Q: What does ML-DFT-r2SCAN give for BaMnGe<sub>3</sub> (I4mm)?
A: The elastic constant (C13) is 34 GPa.